Estimated by a model fitted to DFT

| crystal | functional | remark | work of separation W_sep [J/m2] |
|---|---|---|---|
| aluminum (001)/B-terminated aluminium diboride-type magnesium diboride (101̄4) interface | ML-r2SCAN+rVV10 | this method has passed no lab check, and failed one on pairs that react | 1.8 |
| P6₃/mmc barium nickelate (101̄0) covered by P6̄2m palladium silicide (112̄1) | ML-r2SCAN+rVV10 | this method failed a lab check: work of separation | 1.2 |
| P6₃/mmc zirconium (101̄0) covered by Pmmn Cu₃Al (021) | ML-r2SCAN+rVV10 | - | 3.3 |
| Fd3̄m YPt₂ (111) covered by Pnma iron carbide (010) | ML-r2SCAN+rVV10 | - | 3.8 |
| silver (001)/litharge-type lead(II) oxide (001) interface | ML-r2SCAN+rVV10 | this method failed a lab check: a work of adhesion's change between two substrates | 0.7 |
| Pnnm Pd2B(101) on P63/mmc Hf(10-10) | ML-r2SCAN+rVV10 | - | 4.6 |
| P4/mmm manganese aluminum (201) covered by R3̄m PtCoO₂ (0001) | ML-r2SCAN+rVV10 | - | 5.8 |
| Fd3̄m zinc gallate (110) covered by Pna2₁ bismuth indate (100) | ML-r2SCAN+rVV10 | - | 2.4 |
| I41/amd Mo2N(001) on R-3 CrCl3(0001) | ML-r2SCAN+rVV10 | this method failed a lab check: work of separation | 0.6 |
| P4/mmm SrNb₄O₆ (001) covered by Fm3̄m gold (110) | ML-r2SCAN+rVV10 | - | 1.8 |
| P-43m Cu3TaSe4(100) on R-3m NaInSe2(10-14) | ML-r2SCAN+rVV10 | - | 0.7 |
| Fm-3m DyH2(111) on Fm-3m PbF2(111) | ML-r2SCAN+rVV10 | this method failed a lab check: work of separation | 1.4 |
| Immm CsS (101) covered by P2₁/m tantalum triselenide (102̄) | ML-r2SCAN+rVV10 | this method failed a lab check: work of separation | 0.4 |
| Im-3m W(110) on R-3m RbPrSe2(10-14) | ML-r2SCAN+rVV10 | this method failed a lab check: work of separation | 1.4 |
| P6₂22 niobium disilicide (0001) covered by P6₃/mmc cobalt (0001) | ML-r2SCAN+rVV10 | - | 4.3 |
| P6₃/mmc terbium (101̄1) covered by Pm3̄n V₃Sn (100) | ML-r2SCAN+rVV10 | - | 2.9 |
| Pm3̄m nickel monoaluminide (110) covered by Pnma cobalt monoboride (110) | ML-r2SCAN+rVV10 | - | 4.2 |
| P2₁/c lanthanum tantalate (100) covered by R3̄m strontium orthovanadate (011̄2) | ML-r2SCAN+rVV10 | - | 1.4 |
| Cmmm Nb₅B₆ (010) covered by Pm3̄n trivanadium silicide (110) | ML-r2SCAN+rVV10 | - | 5 |
| Im3̄m molybdenum (110) covered by P6₃/mmc manganese arsenide (101̄1) | ML-r2SCAN+rVV10 | - | 3.3 |
| P6₃/mmc potassium arsenide (0001) covered by P2₁/m zirconium tritelluride (001) | ML-r2SCAN+rVV10 | this method failed a lab check: work of separation | 0.6 |
| Pnma platinum silicide (100) covered by Cmce gallium (100) | ML-r2SCAN+rVV10 | - | 2 |
| P6₃mc Ru₇B₃ (101̄0) covered by I4/mmm TiGa₃ (112) | ML-r2SCAN+rVV10 | - | 3.9 |
| Pn3̄m cuprous oxide (110) covered by I4/mmm lanthanum oxytelluride (103) | ML-r2SCAN+rVV10 | - | 1.6 |
| Pnma strontium hafnate (101) covered by Fm3̄m scandium monosulfide (100) | ML-r2SCAN+rVV10 | this method failed a lab check: work of separation | 1 |
| P3̄m1 lanthanum oxysulfide (0001) covered by P6₃/mmc thulium (0001) | ML-r2SCAN+rVV10 | this method failed a lab check: work of separation | 1.8 |
| P4/nmm barium hydride chloride (101) covered by I4₁/amd yttrium disilicide (001) | ML-r2SCAN+rVV10 | this method failed a lab check: work of separation | 0.5 |
| I4₁/amd tin (110) covered by Pbcn divanadium carbide (110) | ML-r2SCAN+rVV10 | - | 3.7 |
| P4/mmm MnAl(001) on Pnma BaH2(001) | ML-r2SCAN+rVV10 | this method failed a lab check: work of separation | 1.3 |
| Cmcm CaAg (111) covered by Imma BaAg₂ (011) | ML-r2SCAN+rVV10 | - | 1.1 |
| P21/m ZrTe3(001) on P63/mmc La(0001) | ML-r2SCAN+rVV10 | - | 2 |
| zinc (0001)/Ti-terminated 312 MAX-type titanium aluminum carbide 312 (0001) interface | ML-r2SCAN+rVV10 | this method has passed no lab check, and failed one on pairs that react | 3.4 |